Rough figures, taken from calculations and perturbed at random.

For Mo0.25W0.75Se2 on PtTeSe (remark: this method failed a lab check: barrier for holes), the valence band step from Mo0.25W0.75Se2 to PtTeSe expected from approximate r²SCAN+rVV10 with HSE06 band edges is about -0.18 eV.
The short answer is that the approximate r²SCAN+rVV10 with HSE06 band edges valence band step from Mo0.5W0.5Se2 to GaS for monolayer Mo0.5W0.5Se2 stacked on monolayer GaS (remark: this method failed a lab check: barrier for holes) is about -1.00 eV.
Turning to monolayer HfSeS stacked on monolayer PtSSe (remark: this method failed a lab check: barrier for holes), the approximate r²SCAN+rVV10 with HSE06 band edges valence band step from HfSeS to PtSSe amounts to 0.2 eV.
Q: What is the approximate r²SCAN+rVV10 with HSE06 band edges valence band step from YOI to Mo0.25W0.75Se2 for monolayer YOI stacked on monolayer Mo0.25W0.75Se2 (remark: this method failed a lab check: barrier for holes)? A: about 2.01 eV.
The short answer is that the approximate r²SCAN+rVV10 with HSE06 band edges valence band step from CF to GaSe for monolayer CF stacked on monolayer GaSe (remark: this method failed a lab check: barrier for holes) is about 2.8 eV.
The approximate r²SCAN+rVV10 with HSE06 band edges value of the valence band step from BiOCl to InOBr for monolayer BiOCl stacked on monolayer InOBr (remark: this method failed a lab check: barrier for holes) is about -0.01 eV.
Result for monolayer Cu2WS4 stacked on monolayer MoSTe (remark: this method failed a lab check: barrier for holes), approximate r²SCAN+rVV10 with HSE06 band edges level, valence band step from Cu2WS4 to MoSTe: 1.01 eV.
We consider In2Se3-tet on MgPSe3 (remark: this method failed a lab check: barrier for holes), for which the approximate r²SCAN+rVV10 with HSE06 band edges valence band step from In2Se3-tet to MgPSe3 is -1.5 eV.
If you need the valence band step from YOI to SnO for monolayer YOI stacked on monolayer SnO (remark: this method failed a lab check: barrier for holes), approximate r²SCAN+rVV10 with HSE06 band edges gives 0.58 eV.
In the case of monolayer BiITe stacked on monolayer BiI3 (remark: this method failed a lab check: barrier for holes), the valence band step from BiITe to BiI3 from approximate r²SCAN+rVV10 with HSE06 band edges is about -0.78 eV.
For monolayer LaOCl stacked on monolayer arsenene (remark: this method failed a lab check: barrier for holes), the approximate r²SCAN+rVV10 with HSE06 band edges valence band step from LaOCl to arsenene is 2.8 eV.
The valence band step from Ca(OH)2 to Mo0.25W0.75S2 that approximate r²SCAN+rVV10 with HSE06 band edges assigns to monolayer Ca(OH)2 stacked on monolayer Mo0.25W0.75S2 (remark: this method failed a lab check: barrier for holes) is about -0.05 eV.
This section concerns monolayer PtSSe stacked on monolayer WSeS (remark: this method failed a lab check: barrier for holes), whose valence band step from PtSSe to WSeS in approximate r²SCAN+rVV10 with HSE06 band edges is 0.49 eV.
For MoTeS on Mo0.25W0.75Se2 (remark: this method failed a lab check: barrier for holes), approximate r²SCAN+rVV10 with HSE06 band edges gives the valence band step from MoTeS to Mo0.25W0.75Se2 as about 0.85 eV.
Based on approximate r²SCAN+rVV10 with HSE06 band edges, the valence band step from Bi2Te2Se to WSi2N4 for monolayer Bi2Te2Se stacked on monolayer WSi2N4 (remark: this method failed a lab check: barrier for holes) is estimated at about -0.37 eV.
With exchange and correlation described by approximate r²SCAN+rVV10 with HSE06 band edges, the valence band step from InOCl to PdS2 for InOCl on PdS2 (remark: this method failed a lab check: barrier for holes) is 3.19 eV.
